Surrogate-model predictions

I4/mcm CuAl2(101) on C2/m NbSb2(10-1); surrogate r²SCAN+rVV10; work per unit area to separate the interface into two free surfaces: 1.4 J/m^2